# Approximate values from a learned model (not first-principles results)

When ThTa6Mo9O44 (011) in Pbca is calculated with ML-r2SCAN, the valence band maximum below the vacuum level is 8.18 eV.

We ran ML-r2SCAN on LiSr2Fe2N3 (110) in C2/c and found that its valence band maximum below the vacuum level is 2.11 eV.

When the (021) surface of Y2SeO6 in Pbcn is calculated with ML-r2SCAN, the valence band maximum below the vacuum level is 6.68 eV.

We ran ML-r2SCAN on the (010) surface of Cu2ZnSnSe2S2 in Pmn21 and found that its valence band maximum below the vacuum level is 5.02 eV.

We ran ML-r2SCAN on VO2F (010) in Cc and found that its valence band maximum below the vacuum level is 8.69 eV.

When LiRuO3 (001) in C2/m is calculated with ML-r2SCAN, the valence band maximum below the vacuum level is 5.53 eV.

We ran ML-r2SCAN+rVV10 on Rb2TeO4 (001) in Pnma and found that its valence band maximum below the vacuum level is 5.78 eV.

When Si3As2P4Se5O10 (001) in P-1 is calculated with ML-r2SCAN+rVV10, the valence band maximum below the vacuum level is 6.18 eV.